compound  symmetry  method  room-temperature resistivity [μΩ cm]
OsCrTa4  #65  ML-r2SCAN meta-GGA  8.1